ML-r2SCAN with HSE06's shift gives amorphous P32Hf30Mg23Zr15 oxynitride with 13% N (remark: a learned potential made the glass; this method failed a lab check) an estimated optical gap E_opt from Tauc extrapolation of 4.67 eV.

ML-r²SCAN predicts that Co3 Ga1 Pb2 (No. 191) has an estimated band gap E_g of 0.00 eV.

ML-r2SCAN with HSE06 band edges gives V_Si in Ba2 O4 Si1 (No. 14) (at the chemical potential limit most favorable to the defect) (remark: further charges may be stable) a defect formation energy at mid-gap of 1.64 eV.

ML-r²SCAN gives Cu2 In1 P2 (No. 225) a Drude plasma frequency of 5.89 eV.

ML-r2SCAN+rVV10 predicts that a (001)-oriented Cd2 Cl14 Hf1 I2 surface (No. 73) has a VBM depth below vacuum of 7.39 eV.

ML-HSE06 gives MgCdP4 (Cmcm) an estimated band gap E_g of 1.07 eV.

ML-r2SCAN+rVV10 gives Sb(0001) on Nb-ended NbB2(0001) (aluminium diboride structure) (remark: this method failed a lab check) a work of separation (WoS) of 2.13 J/m^2.

ML-r²SCAN predicts that Ba3 Cu2 Zn1 (No. 123) has a formation energy of 0.01 eV/atom.

ML-r²SCAN gives Ga2 In7 Mg2 Sn3 Y3 (No. 147) a shear modulus μ of 18.2 GPa.

ML-r2SCAN+rVV10 with HSE06 band edges predicts that the 1L-SnSe/Sn(100) interface (remark: this method failed a lab check) has a Schottky barrier Φ_n of 0.72 eV.

ML-r2SCAN with HSE06 band edges gives interstitial K in CaK2O2 (P-3m1) (remark: further charges may be stable) a transition level ε(0/-) measured from the VBM of 3.96 eV.

ML-r2SCAN+rVV10 predicts that amorphous Si22.7Al10.5Mg2.9O64 (remark: a learned potential made the glass) has a density of 2.47 g/cc.

ML-r2SCAN+rVV10 with HSE06 band edges predicts that In(101) on Al2O3(11−20) (corundum structure) has a Schottky barrier Φ_n of 2.76 eV.

ML-r²SCAN predicts that As1 Sc1 Se1 (No. 62) has a shear modulus μ of 55 GPa.

ML-r2SCAN+rVV10 gives amorphous SbTeSe (atomic ratio Sb:Te:Se = 33:37:30) (remark: a learned potential made the glass) an E of 20.3 GPa.

ML-r²SCAN gives MnPd8Te2 (C2/m) a Drude plasma frequency of 3.22 eV.

ML-HSE06 gives Sb_Sn in As2 Mg1 Sn1 (No. 122) (remark: further charges may be stable) a transition level ε(+/0) measured from the VBM of 1.24 eV.

ML-HSE06 predicts that Ru_In in Ag1 As1 In2 S2 (No. 119) (remark: further charges may be stable) has a transition level ε(0/-) measured from the VBM of 0.88 eV.

an ML model of a learned potential gives amorphous Si16.5Al15.4Ta2.9Mg1.1O64.2 a density of 2.92 g/cc.

ML-r²SCAN predicts that Fe2 Ir3 Pt2 (No. 65) has a Drude plasma frequency of 4.54 eV.

ML-r2SCAN+rVV10 with HSE06 band edges predicts that monolayer BiOI on NbSe2 (remark: this method failed a lab check) has a Schottky barrier Φ_n of 0.89 eV.

ML-r2SCAN+U gives the (011) surface of Ca4Zr5Tc(BO3)10 (P-1) a VBM depth below vacuum of 4.72 eV.

ML-r2SCAN with HSE06's shift predicts that amorphous SiAsSe (atomic ratio Si:As:Se = 10:37:53) (remark: a learned potential made the glass; this method failed a lab check) has an estimated optical gap E_opt from Tauc extrapolation of 1.66 eV.

ML-r2SCAN+rVV10 with HSE06 band edges predicts that the NaMgAs(001) [P4/nmm]/TiO2(110) [P42/mnm] interface, coincidence cell 2 has a valence-band edge of the film above that of the substrate of 2.82 eV.

ML-r2SCAN with HSE06 band edges predicts that N_Pt in Mg1 N2 Pt1 (No. 122) (remark: further charges may be stable) has a transition level ε(0/-) measured from the VBM of 1.09 eV.

ML-r²SCAN predicts that amorphous CaCu (atomic ratio Ca:Cu = 53:47, mass density 2.428 g cm⁻³) (remark: a learned potential made the glass) has a low-frequency dielectric constant of 14.8.

ML-r2SCAN+rVV10 predicts that a (11-1)-oriented surface of molybdomenite (PbSeO3) has a surface energy of 0.39 J/m^2.

ML-r2SCAN with HSE06's shift gives amorphous Al17Hf14.1Zr5.1O63.8 (remark: a learned potential made the glass; this method failed a lab check) an estimated optical gap E_opt from Tauc extrapolation of 5.54 eV.

ML-HSE06 with spin-orbit coupling where it matters, over all directions gives K3 La1 O8 Se1 Si1 (No. 19) a CBM effective mass of 0.71 mₑ.

ML-r²SCAN predicts that a (31-3)-oriented O12 Si3 W2 surface (No. 15) has a VBM depth below vacuum of 7.97 eV.

ML-r²SCAN gives Lu4AuTa11O36 (P-1) a static dielectric constant of 28.7.

ML-r²SCAN gives amorphous Hf80Al14Sr6 oxide (remark: a learned potential made the glass) a low-frequency dielectric constant of 17.3.